Co(Li3PO4)2(Li2PO4)2 (P-1) by ML-r2SCAN+U+rVV10 => Curie-Weiss temperature θCW 0 K
triclinic PdP10 (P-1) by ML-r2SCAN+rVV10 => mean sound velocity vm 3.10 km/s
tetragonal Na2Ti2Fe8B9 (P42/n) by ML-r2SCAN => elastic modulus c13 53 GPa
rhombohedral Y2Pd4CuSb3 (R32) by ML-r2SCAN => ρλ product along the least favorable axis 32.4 ×10⁻¹⁶ Ω m²